Estimated by a model fitted to DFT

* h-BN (P63/mmc), Sc on B's site next to interstitial Li: surrogate HSE06 (remark: shallow levels aren't counted) trap depth Ec − Et (+/0) 1.68 eV
* Si, pair made of a vacancy and a substitutional Mn dopant (V_Si–Mn_Si): ML-predicted HSE06 association energy (> 0 is attractive) for neutral pair from neutral constituents 2.11 eV
* monoclinic O2Zr, pair made of W on the Zr site and As on the O site (W_Zr–As_O): ML-estimated HSE06 association energy (> 0 is attractive) for neutral pair from neutral constituents 2.17 eV
* tetragonal OSn (P4/nmm, no. 129), Co diffusing interstitially, q=+1: ML-predicted r2SCAN migration barrier 0.64 eV
* monoclinic HfO2 (P21/c), interstitial F next to interstitial Fe: ML-predicted HSE06 (remark: shallow levels aren't counted) trap level Et − Ev (-/3-) 5.59 eV
* cubic O3Y2, pair made of C at an interstitial site and the O vacancy (C_i–V_O): ML-estimated HSE06 (remark: shallow levels aren't counted) trap level Et − Ev (4+/2+) 1.83 eV
* zinc-blende SZn (F-43m, no. 216), V_Zn-mediated Be_Zn diffusion, q=-2: ML-r2SCAN migration barrier 1.57 eV
* AlAs, pair made of H at an interstitial site and F on the As site (H_i–F_As): ML-predicted HSE06 association energy (> 0 is attractive) for F_As[0] + H_i[-] -> (F_As-H_i)[-] 1.18 eV
* InP, pair made of La on the In site and Ge on the In site (La_In–Ge_In): ML-predicted HSE06 association energy (> 0 is attractive) for Ge_In[+] + La_In[0] -> (Ge_In-La_In)[+] 0.12 eV
* monoclinic Ga2O3, pair made of Na on the Ga site and C on the O site (Na_Ga–C_O): estimated HSE06 (remark: shallow levels aren't counted) trap level Et − Ev (0/-) 3.39 eV
* HfO4Si (I4_1/amd, no. 141), pair made of interstitial Si and Sb on the Hf site (Si_i–Sb_Hf): estimated HSE06 association energy (> 0 is attractive) for Sb_Hf[-] + Si_i[2-] -> (Sb_Hf-Si_i)[3-] 1 eV
* alpha-Al2O3 (R-3c, no. 167), pair made of Ni at an interstitial site and S on the O site (Ni_i–S_O): ML-predicted HSE06 association energy (> 0 is attractive) for neutral pair from neutral constituents 0.48 eV